ML estimates for materials that may not exist (not first-principles results).

KTa0.5Nb0.5O3/BaTiO3 on PrScO3(001)
functional: an ML model of a dielectric-dependent hybrid+SOC
remark: this method failed a lab check
conduction band offset (BaTiO3 relative to KTa0.5Nb0.5O3): 0.13 eV

YInO3/Y0.5Bi0.5ScO3 on KTa0.5Nb0.5O3(001)
functional: an ML model of a dielectric-dependent hybrid+SOC
remark: this method failed a lab check
conduction band offset (Y0.5Bi0.5ScO3 relative to YInO3): 0.10 eV

interface of β-AlGaO3 with β-Ga2O3 on a (010) β-In2O3 substrate
functional: an ML model of a dielectric-dependent hybrid+SOC
remark: this method failed a lab check
conduction band offset (β-Ga2O3 relative to β-AlGaO3): -0.93 eV

interface of LaScO3 with BaTiO3 on a (001) KTa0.25Nb0.75O3 substrate
functional: an ML model of a dielectric-dependent hybrid+SOC
remark: this method failed a lab check
conduction band offset (BaTiO3 relative to LaScO3): -2.81 eV

interface of β-In0.25Ga1.75O3 with β-Al0.25In0.25Ga1.5O3 on a (−201) β-Al0.25Ga1.75O3 substrate
functional: an ML model of a dielectric-dependent hybrid+SOC
remark: this method failed a lab check
conduction band offset (β-Al0.25In0.25Ga1.5O3 relative to β-In0.25Ga1.75O3): 0.16 eV

β-Al0.25In0.5Ga1.25O3/β-In0.25Ga1.75O3 on β-Al0.5In0.25Ga1.25O3(001)
functional: an ML model of a dielectric-dependent hybrid+SOC
remark: this method failed a lab check
conduction band offset (β-In0.25Ga1.75O3 relative to β-Al0.25In0.5Ga1.25O3): 0.01 eV

interface of Sr0.5Pb0.5SnO3 with Ba0.5Ca0.5SnO3 on a (001) Ba0.5Pb0.5Hf0.75Sn0.25O3 substrate
functional: an ML model of a dielectric-dependent hybrid+SOC
remark: this method failed a lab check
conduction band offset (Ba0.5Ca0.5SnO3 relative to Sr0.5Pb0.5SnO3): -0.50 eV

interface of BiAl0.75Ga0.25O3 with PbZr0.25Ti0.75O3 on a (001) NaTaO3 substrate
functional: an ML model of a dielectric-dependent hybrid+SOC
remark: this method failed a lab check
conduction band offset (PbZr0.25Ti0.75O3 relative to BiAl0.75Ga0.25O3): -0.14 eV

interface of β-Al0.25In0.25Ga1.5O3 with β-AlGaO3 on a (010) β-Al0.25Ga1.75O3 substrate
functional: an ML model of a dielectric-dependent hybrid+SOC
remark: this method failed a lab check
conduction band offset (β-AlGaO3 relative to β-Al0.25In0.25Ga1.5O3): 1.13 eV

interface of BiAl0.25Sc0.75O3 with KNbO3 on a (001) KTaO3 substrate
functional: an ML model of a dielectric-dependent hybrid+SOC
remark: this method failed a lab check
conduction band offset (KNbO3 relative to BiAl0.25Sc0.75O3): -1.15 eV

interface of β-Al1.25In0.25Ga0.5O3 with β-Al0.25Ga1.75O3 on a (001) β-Al0.5Ga1.5O3 substrate
functional: an ML model of a dielectric-dependent hybrid+SOC
remark: this method failed a lab check
conduction band offset (β-Al0.25Ga1.75O3 relative to β-Al1.25In0.25Ga0.5O3): -0.45 eV

interface of β-Al0.75Ga1.25O3 with β-Al1.5In0.25Ga0.25O3 on a (010) β-Al0.5Ga1.5O3 substrate
functional: an ML model of a dielectric-dependent hybrid+SOC
remark: this method failed a lab check
conduction band offset (β-Al1.5In0.25Ga0.25O3 relative to β-Al0.75Ga1.25O3): 0.16 eV

KNbO3/Ba0.5Sr0.5TiO3 on PbTiO3(001)
functional: an ML model of a dielectric-dependent hybrid+SOC
remark: this method failed a lab check
conduction band offset (Ba0.5Sr0.5TiO3 relative to KNbO3): 0.59 eV

interface of Ba0.5Pb0.5Hf0.5Ti0.5O3 with PbZr0.5Ti0.5O3 on a (001) SrTiO3 substrate
functional: an ML model of a dielectric-dependent hybrid+SOC
remark: this method failed a lab check
conduction band offset (PbZr0.5Ti0.5O3 relative to Ba0.5Pb0.5Hf0.5Ti0.5O3): -0.09 eV

interface of Na0.5Ag0.5Ta0.5Nb0.5O3 with LaAlO3 on a (001) SrTiO3 substrate
functional: an ML model of a dielectric-dependent hybrid+SOC
remark: this method failed a lab check
conduction band offset (LaAlO3 relative to Na0.5Ag0.5Ta0.5Nb0.5O3): 1.90 eV

interface of β-In0.25Ga1.75O3 with β-Al1.25Ga0.75O3 on a (001) β-In0.25Ga1.75O3 substrate
functional: an ML model of a dielectric-dependent hybrid+SOC
remark: this method failed a lab check
conduction band offset (β-Al1.25Ga0.75O3 relative to β-In0.25Ga1.75O3): 1.14 eV

interface of K0.5Na0.5TaO3 with BiScO3 on a (001) BaSnO3 substrate
functional: an ML model of a dielectric-dependent hybrid+SOC
remark: this method failed a lab check
conduction band offset (BiScO3 relative to K0.5Na0.5TaO3): 0.37 eV

interface of Ba0.5Sr0.5TiO3 with CaHfO3 on a (001) SrTiO3 substrate
functional: an ML model of a dielectric-dependent hybrid+SOC
remark: this method failed a lab check
conduction band offset (CaHfO3 relative to Ba0.5Sr0.5TiO3): 2.74 eV

β-Ga2O3/β-Al0.25Ga1.75O3 on β-In0.5Ga1.5O3(−201)
functional: an ML model of a dielectric-dependent hybrid+SOC
remark: this method failed a lab check
conduction band offset (β-Al0.25Ga1.75O3 relative to β-Ga2O3): 0.17 eV

BiSc0.75In0.25O3/Sr0.5Pb0.5SnO3 on GdScO3(001)
functional: an ML model of a dielectric-dependent hybrid+SOC
remark: this method failed a lab check
conduction band offset (Sr0.5Pb0.5SnO3 relative to BiSc0.75In0.25O3): -0.53 eV

interface of K0.5Ag0.5Ta0.5Nb0.5O3 with SrZr0.75Hf0.25O3 on a (001) CaHf0.75Ti0.25O3 substrate
functional: an ML model of a dielectric-dependent hybrid+SOC
remark: this method failed a lab check
conduction band offset (SrZr0.75Hf0.25O3 relative to K0.5Ag0.5Ta0.5Nb0.5O3): 2.27 eV

interface of KSbO3 with Ba0.5Sr0.5Hf0.25Ti0.75O3 on a (001) AgNbO3 substrate
functional: an ML model of a dielectric-dependent hybrid+SOC
remark: this method failed a lab check
conduction band offset (Ba0.5Sr0.5Hf0.25Ti0.75O3 relative to KSbO3): 2.72 eV

interface of Sr0.5Pb0.5SnO3 with LaAl0.75Lu0.25O3 on a (001) SrZr0.25Sn0.75O3 substrate
functional: an ML model of a dielectric-dependent hybrid+SOC
remark: this method failed a lab check
conduction band offset (LaAl0.75Lu0.25O3 relative to Sr0.5Pb0.5SnO3): 2.52 eV

interface of NaTa0.5Nb0.5O3 with KSbO3 on a (001) PrScO3 substrate
functional: an ML model of a dielectric-dependent hybrid+SOC
remark: this method failed a lab check
conduction band offset (KSbO3 relative to NaTa0.5Nb0.5O3): -2.29 eV